Learned estimates of DFT results for known or invented materials (not simulated directly).

Q: What does ML-r²SCAN give for CaIr3Mg2 (space group Imma, no. 74)?
A: The bare plasma frequency ωpl is 4.22 eV.

Task: estimate the ML-r²SCAN result for Mn3Rh4Ga (space group R3m, no. 160).
Answer: bare plasma frequency ωpl 3.22 eV

Q: What does ML-r²SCAN give for CsLi2Al17 (space group Fd-3m)?
A: The bare plasma frequency ωpl is 4.36 eV.

Task: estimate the ML-r²SCAN result for SrMgZn5Cu2Ag5 (space group I-4m2, no. 119).
Answer: bare plasma frequency ωpl 5.86 eV

Q: What does ML-r²SCAN give for CoC8 (space group P6/mmm, no. 191)?
A: The bare plasma frequency ωpl is 4.06 eV.

Task: estimate the ML-r²SCAN result for ScMn5N6 (space group C2/m, no. 12).
Answer: intraband plasma energy at the r2SCAN level 2.82 eV

Task: estimate the ML-r²SCAN result for Ca4UAl2Fe3C4 (space group P4/mmm, no. 123).
Answer: bare plasma frequency ωpl 2.06 eV

Task: estimate the ML-r²SCAN result for IrAuZn2 (space group P4/mmm).
Answer: bare plasma frequency ωpl 5.93 eV

Q: What does ML-r²SCAN give for CaPd4Si2 (space group P42/mnm)?
A: The bare plasma frequency ωpl is 4.28 eV.

Task: estimate the ML-r²SCAN result for Y4AgGa3 (space group Imma, no. 74).
Answer: bare plasma frequency ωpl 2.64 eV

Task: estimate the ML-r²SCAN result for Y12InCu3Ru3 (space group Cm, no. 8).
Answer: bare plasma frequency ωpl 1.50 eV

Q: What does ML-r²SCAN give for Sc3Pt4Si4 (space group Immm)?
A: The bare plasma frequency ωpl is 3.10 eV.